Machine-learning estimates, not calculations

Crystal, Method, Remark, Work of separation W_sep [J m-2]
tetragonal Mo5Ge3 (110)/cubic GaSb (110) interface, surrogate r2SCAN+rVV10, this method failed a lab check: work of separation, 2.2
CuAu(101) on TiAl-ended Ti3AlN(001) (antiperovskite structure), surrogate r2SCAN+rVV10, "this method has passed no lab check, and failed one on pairs that react", 3
tetragonal CuGaS2 (101)/orthorhombic Ba3P4 (010) interface, surrogate r2SCAN+rVV10, -, 0.9
Al (001) in contact with NbB (010), surrogate r2SCAN+rVV10, "this method has passed no lab check, and failed one on pairs that react", 3.5
cubic ZnAl2O4 (110)/cubic AlP (110) interface, surrogate r2SCAN+rVV10, -, 1.8
trigonal SrMg2N2 (10-11)/tetragonal ZrO2 (001) interface, surrogate r2SCAN+rVV10, -, 1.1
Pm-3m YAg(111) on P42/mnm CoGa3(111), surrogate r2SCAN+rVV10, -, 2.8
L21 Co2FeAl (111)/tetragonal CoPt (100) interface, surrogate r2SCAN+rVV10, -, 4
Os (0001) in contact with YOF (0001), surrogate r2SCAN+rVV10, this method failed a lab check: a work of adhesion's change between two substrates, 0.7
Pnma MoGe2(101) on I4/mmm HfH2(101), surrogate r2SCAN+rVV10, -, 2.9
I4/m Ti5Te4(100) on P21/c La2SiO5(10-1), surrogate r2SCAN+rVV10, this method failed a lab check: work of separation, 0.6
cubic YB12 (111)/cubic NiAl (111) interface, surrogate r2SCAN+rVV10, -, 4.2
rhombohedral Bi4Se3 (0001)/fcc Ag (110) interface, surrogate r2SCAN+rVV10, -, 0.9
orthorhombic P (010)/orthorhombic AlInN2 (100) [wurtzite (11-20)] interface, surrogate r2SCAN+rVV10, -, 0.6
tetragonal ZrO2 (101)/trigonal Pr2O2Se (0001) interface, surrogate r2SCAN+rVV10, -, 1.6
CuAu (101) in contact with rutile-structured TiO2 (101), surrogate r2SCAN+rVV10, this method failed a lab check: a work of adhesion's change between two substrates, 0.8